# Properties predicted by machine learning for real and hypothetical materials

With ML-DFT-r2SCAN, we obtain for amorphous Si–Ti–O–N (34.3 at.% Si, 1.8 at.% Ti, 47.3 at.% O and 16.6 at.% N) (remark: a learned potential made the glass) a predicted energy gap including band tails of 2.33 eV.

Calculations on amorphous GeSiAsTe (atomic ratio Ge:Si:As:Te = 8:2:2:88) with ML-r2SCAN+D3 (remark: a learned potential made the glass) yield a predicted gap without tail states of 0.90 eV.

With ML-DFT-r2SCAN, we obtain for amorphous Sr54Sn32Ti11Ga3 oxide (remark: a learned potential made the glass) a predicted energy gap including band tails of 3.23 eV.

Calculations on amorphous Al53S47 oxynitride with 15% N with ML-DFT-r2SCAN (remark: a learned potential made the glass) yield a predicted energy gap including band tails of 3.56 eV.

With ML-DFT-HSE06, we obtain for amorphous AsTeS (atomic ratio As:Te:S = 18:24:58) (remark: a learned potential made the glass) a predicted gap without tail states of 1.92 eV.

With ML-DFT-HSE06, we obtain for amorphous Si–Ta–La–O (23.8 at.% Si, 5.3 at.% Ta, 4 at.% La and 66.9 at.% O) (remark: a learned potential made the glass) a predicted energy gap including band tails of 5.41 eV.

With ML-DFT-r2SCAN, we obtain for amorphous Si–Al–La–O (22.1 at.% Si, 7.1 at.% Al, 6.4 at.% La and 64.4 at.% O) (remark: a learned potential made the glass) a predicted energy gap including band tails of 4.39 eV.

With ML-DFT-r2SCAN, we obtain for amorphous Si–Y–O–N (28.1 at.% Si, 9.9 at.% Y, 44 at.% O and 18 at.% N) (remark: a learned potential made the glass) a predicted energy gap including band tails of 3.68 eV.